Machine-learned estimates follow: all values approximate what the named method would give, and none is a calculation or measurement. Some random noise has been added.

The ML-r2SCAN data give the interfacial segregation energy for In occupying one Si site at the interface that Si(110) forms with CaSi (CrB type) (remark: an idealized interface) as -0.7 eV.
ML-r2SCAN | an extra Nb atom between lattice sites placed at the Ta5B6-on-Si(110) interface (remark: an idealized interface) | dopant segregation energy (positive if the dopant prefers the semiconductor interior to every interface site) | -1.9 eV
For the Sn-on-Si substitution at the Si(001) face beneath a layer of amorphous SnO2 (remark: an idealized interface; a learned potential made the glass), the ML-r2SCAN dopant segregation energy is about -0.2 eV.
For the Fe interstitial at the Si(001) face beneath a layer of ZrGe2 (C49) (remark: an idealized interface), we find the ML-r2SCAN dopant segregation energy to be -2.2 eV.
As for Mg on a host lattice site located at the Si(111)/NiGe boundary (remark: an idealized interface), the interfacial dopant segregation energy with ML-r2SCAN comes out at about -2.32 eV.
In the case of a single C atom replacing Si at the YPb2 (relaxed from COD 1523371)/SiGe(110) interface (remark: an idealized interface), the segregation energy from ML-r2SCAN is -1.3 eV.
Turning to amorphous Nb2O5 on Si(001) with a substitutional Bi atom at the interface (remark: an idealized interface; a learned potential made the glass), the ML-r2SCAN minimum segregation energy (interface minus semiconductor interior, at the most favourable site) amounts to -0.7 eV.
Property: bulk-to-interface segregation energy; system: the YH2/Si(001) heterointerface hosting interstitial Au (remark: an idealized interface); ML-r2SCAN value: about -1.4 eV.
Note that the ML-r2SCAN segregation energy (energy change on moving the dopant from inside the semiconductor to its most stable interface site) for B occupying one Si site at the interface that Si(001) forms with amorphous ErLaO3 (remark: an idealized interface; a learned potential made the glass) is -0.3 eV.
This section concerns the Ru_i defect in the interfacial region of YRh (relaxed from COD 2310893)/Si(111) (remark: an idealized interface), whose segregation energy (energy change on moving the dopant from inside the semiconductor to its most stable interface site) in ML-r2SCAN is about -2.4 eV.
Q: What is the ML-r2SCAN dopant segregation energy (best interface site relative to the semiconductor interior, negative if the interface is preferred) for In substituting for Si at an interface site in the HfW2/Si(110) stack (remark: an idealized interface)? A: -1.2 eV.
Result for B on the Si sublattice sitting between the Ca film and the Si(110) surface (remark: an idealized interface), ML-r2SCAN level, dopant segregation energy: -0.2 eV.
The short answer is that the ML-r2SCAN segregation energy (minimum dopant energy over interface sites minus its energy within the semiconductor) for the N interstitial located at the Ge(111)/TaSi2 (CrSi2 type) boundary (remark: an idealized interface) is -2.8 eV.
